{"compound": "Ra4Sb4Se11", "space_group": "Pnnm, no. 58", "method": "ML-r2SCAN+rVV10", "hole mass [m_0]": 1.48}